# Learned estimates of DFT results for materials that may not exist

Ag3Cl2F3 (space group Cm, monoclinic) by ML-r²SCAN => plasma frequency 1.59 eV